A fitted model's guesses for real and hypothetical materials.

Crystal  Method  Remark  Result
CaSn0.5Ge0.5O3/Ba0.5Sr0.5ZrO3 on KTaO3(001)  an ML model of a dielectric-dependent hybrid + spin-orbit coupling  this method failed a lab check  ΔE_v (CaSn0.5Ge0.5O3 relative to Ba0.5Sr0.5ZrO3) -0.12 eV
LaAlxY1−xO3 (x = 0.5)/SrSnO3 heterojunction, pseudomorphic on LaGaO3(001)  an ML model of a dielectric-dependent hybrid + spin-orbit coupling  this method failed a lab check  ΔE_v (LaAl0.5Y0.5O3 relative to SrSnO3) 0.73 eV
Y0.5Bi0.5Sc0.75Lu0.25O3/BaSn0.75Ge0.25O3 on SrHf0.5Ti0.5O3(001)  an ML model of a dielectric-dependent hybrid + spin-orbit coupling  this method failed a lab check  ΔE_v (Y0.5Bi0.5Sc0.75Lu0.25O3 relative to BaSn0.75Ge0.25O3) 1.46 eV
AgTaO3/NaNbO3 heterojunction, pseudomorphic on LSAT(001)  an ML model of a dielectric-dependent hybrid + spin-orbit coupling  this method failed a lab check  ΔE_v (AgTaO3 relative to NaNbO3) 0.92 eV
β-Al0.5In0.25Ga1.25O3/β-AlInxGa1−xO3 (x = 0.25) heterojunction, pseudomorphic on β-Ga2O3(010)  an ML model of a dielectric-dependent hybrid + spin-orbit coupling  this method failed a lab check  ΔE_v (β-Al0.5In0.25Ga1.25O3 relative to β-AlIn0.25Ga0.75O3) 0.18 eV
KTa0.75Nb0.25O3/SrZr0.5Ge0.5O3 on YSc0.25In0.75O3(001)  an ML model of a dielectric-dependent hybrid + spin-orbit coupling  this method failed a lab check  ΔE_v (KTa0.75Nb0.25O3 relative to SrZr0.5Ge0.5O3) 0.28 eV
NaTaxSb1−xO3 (x = 0.5)/SrHfxGe1−xO3 (x = 0.25) heterojunction, pseudomorphic on SrTiO3(001)  an ML model of a dielectric-dependent hybrid + spin-orbit coupling  this method failed a lab check  ΔE_v (NaTa0.5Sb0.5O3 relative to SrHf0.25Ge0.75O3) -0.66 eV
KTaO3/Ba0.5Sr0.5Hf0.25Ti0.75O3 heterojunction, pseudomorphic on KTaO3(001)  an ML model of a dielectric-dependent hybrid + spin-orbit coupling  this method failed a lab check  ΔE_v (KTaO3 relative to Ba0.5Sr0.5Hf0.25Ti0.75O3) -0.24 eV
CaTiO3/PbTiO3 heterojunction, pseudomorphic on LaAlO3(001)  an ML model of a dielectric-dependent hybrid + spin-orbit coupling  this method failed a lab check  ΔE_v (CaTiO3 relative to PbTiO3) -1.36 eV
β-(AlxGa1−x)2O3 (x = 0.75)/β-AlInxGa1−xO3 (x = 0.25) heterojunction, pseudomorphic on β-Al0.5In0.25Ga1.25O3(−201)  an ML model of a dielectric-dependent hybrid + spin-orbit coupling  this method failed a lab check  ΔE_v (β-Al1.5Ga0.5O3 relative to β-AlIn0.25Ga0.75O3) -0.29 eV
LaxBi1−xInO3 (x = 0.5)/BiAlxSc1−xO3 (x = 0.5) heterojunction, pseudomorphic on PrScO3(001)  an ML model of a dielectric-dependent hybrid + spin-orbit coupling  this method failed a lab check  ΔE_v (La0.5Bi0.5InO3 relative to BiAl0.5Sc0.5O3) 0.11 eV
SrHfxTi1−xO3 (x = 0.5)/KTaO3 heterojunction, pseudomorphic on SrTiO3(001)  an ML model of a dielectric-dependent hybrid + spin-orbit coupling  this method failed a lab check  ΔE_v (SrHf0.5Ti0.5O3 relative to KTaO3) 0.08 eV
Ba0.5Sr0.5Zr0.5Ti0.5O3/BaTiO3 heterojunction, pseudomorphic on BaSn0.5Ti0.5O3(001)  an ML model of a dielectric-dependent hybrid + spin-orbit coupling  this method failed a lab check  ΔE_v (Ba0.5Sr0.5Zr0.5Ti0.5O3 relative to BaTiO3) -0.45 eV
KxAg1−xTaO3 (x = 0.5)/LaAlxSc1−xO3 (x = 0.25) heterojunction, pseudomorphic on Ca0.5Pb0.5SnO3(001)  an ML model of a dielectric-dependent hybrid + spin-orbit coupling  this method failed a lab check  ΔE_v (K0.5Ag0.5TaO3 relative to LaAl0.25Sc0.75O3) 0.20 eV
β-(AlxIn1−x)2O3 (x = 0.75)/β-AlInxGa1−xO3 (x = 0.25) heterojunction, pseudomorphic on β-Al1.25Ga0.75O3(001)  an ML model of a dielectric-dependent hybrid + spin-orbit coupling  this method failed a lab check  ΔE_v (β-Al1.5In0.5O3 relative to β-AlIn0.25Ga0.75O3) -0.08 eV
SrSnO3/LaxBi1−xInO3 (x = 0.5) heterojunction, pseudomorphic on BiSc0.75Lu0.25O3(001)  an ML model of a dielectric-dependent hybrid + spin-orbit coupling  this method failed a lab check  ΔE_v (SrSnO3 relative to La0.5Bi0.5InO3) -1.37 eV
La0.5Y0.5ScO3/KNb0.5Sb0.5O3 on NdGaO3(001)  an ML model of a dielectric-dependent hybrid + spin-orbit coupling  this method failed a lab check  ΔE_v (La0.5Y0.5ScO3 relative to KNb0.5Sb0.5O3) 0.55 eV
LaAlxIn1−xO3 (x = 0.25)/CaHfO3 heterojunction, pseudomorphic on Ba0.5Pb0.5Zr0.5Ge0.5O3(001)  an ML model of a dielectric-dependent hybrid + spin-orbit coupling  this method failed a lab check  ΔE_v (LaAl0.25In0.75O3 relative to CaHfO3) 0.63 eV
LaLuO3/KTaO3 heterojunction, pseudomorphic on Sr0.5Pb0.5TiO3(001)  an ML model of a dielectric-dependent hybrid + spin-orbit coupling  this method failed a lab check  ΔE_v (LaLuO3 relative to KTaO3) 0.61 eV
Ca0.5Pb0.5HfO3/K0.5Na0.5SbO3 on BaTiO3(001)  an ML model of a dielectric-dependent hybrid + spin-orbit coupling  this method failed a lab check  ΔE_v (Ca0.5Pb0.5HfO3 relative to K0.5Na0.5SbO3) 1.50 eV
BaxSr1−xHfO3 (x = 0.5)/Sr0.5Ca0.5Zr0.25Sn0.75O3 heterojunction, pseudomorphic on KSbO3(001)  an ML model of a dielectric-dependent hybrid + spin-orbit coupling  this method failed a lab check  ΔE_v (Ba0.5Sr0.5HfO3 relative to Sr0.5Ca0.5Zr0.25Sn0.75O3) 0.32 eV
LaGaxSc1−xO3 (x = 0.25)/KxNa1−xNbO3 (x = 0.5) heterojunction, pseudomorphic on BaTiO3(001)  an ML model of a dielectric-dependent hybrid + spin-orbit coupling  this method failed a lab check  ΔE_v (LaGa0.25Sc0.75O3 relative to K0.5Na0.5NbO3) -0.12 eV
β-AlxIn1−xGaO3 (x = 0.5)/β-(AlxGa1−x)2O3 (x = 0.125) heterojunction, pseudomorphic on β-Al0.5Ga1.5O3(−201)  an ML model of a dielectric-dependent hybrid + spin-orbit coupling  this method failed a lab check  ΔE_v (β-Al0.5In0.5GaO3 relative to β-Al0.25Ga1.75O3) 0.47 eV
BiScO3/LaAlxSc1−xO3 (x = 0.25) heterojunction, pseudomorphic on K0.5Ag0.5TaO3(001)  an ML model of a dielectric-dependent hybrid + spin-orbit coupling  this method failed a lab check  ΔE_v (BiScO3 relative to LaAl0.25Sc0.75O3) 0.90 eV
β-Al0.25In0.25Ga1.5O3/β-(AlxGa1−x)2O3 (x = 0.625) heterojunction, pseudomorphic on β-Al1.25In0.25Ga0.5O3(010)  an ML model of a dielectric-dependent hybrid + spin-orbit coupling  this method failed a lab check  ΔE_v (β-Al0.25In0.25Ga1.5O3 relative to β-Al1.25Ga0.75O3) 0.11 eV
Ba0.5Sr0.5Hf0.75Ti0.25O3/PbZrxSn1−xO3 (x = 0.5) heterojunction, pseudomorphic on KNbO3(001)  an ML model of a dielectric-dependent hybrid + spin-orbit coupling  this method failed a lab check  ΔE_v (Ba0.5Sr0.5Hf0.75Ti0.25O3 relative to PbZr0.5Sn0.5O3) -0.88 eV
Ba0.5Ca0.5Zr0.75Ge0.25O3/SrZrO3 heterojunction, pseudomorphic on SrSnO3(001)  an ML model of a dielectric-dependent hybrid + spin-orbit coupling  this method failed a lab check  ΔE_v (Ba0.5Ca0.5Zr0.75Ge0.25O3 relative to SrZrO3) 0.10 eV
β-Al0.25In0.5Ga1.25O3/β-Ga2O3 heterojunction, pseudomorphic on β-Ga2O3(001)  an ML model of a dielectric-dependent hybrid + spin-orbit coupling  this method failed a lab check  ΔE_v (β-Al0.25In0.5Ga1.25O3 relative to β-Ga2O3) 0.18 eV
KxAg1−xSbO3 (x = 0.5)/SrTiO3 heterojunction, pseudomorphic on KNbO3(001)  an ML model of a dielectric-dependent hybrid + spin-orbit coupling  this method failed a lab check  ΔE_v (K0.5Ag0.5SbO3 relative to SrTiO3) 0.12 eV
SrTiO3/SrxCa1−xHfO3 (x = 0.5) heterojunction, pseudomorphic on PrScO3(001)  an ML model of a dielectric-dependent hybrid + spin-orbit coupling  this method failed a lab check  ΔE_v (SrTiO3 relative to Sr0.5Ca0.5HfO3) 0.91 eV
PbSnxTi1−xO3 (x = 0.5)/KTaO3 heterojunction, pseudomorphic on PrScO3(001)  an ML model of a dielectric-dependent hybrid + spin-orbit coupling  this method failed a lab check  ΔE_v (PbSn0.5Ti0.5O3 relative to KTaO3) 0.76 eV
β-(AlxGa1−x)2O3 (x = 0.625)/β-AlxIn1−xGaO3 (x = 0.5) heterojunction, pseudomorphic on β-Ga2O3(001)  an ML model of a dielectric-dependent hybrid + spin-orbit coupling  this method failed a lab check  ΔE_v (β-Al1.25Ga0.75O3 relative to β-Al0.5In0.5GaO3) -0.42 eV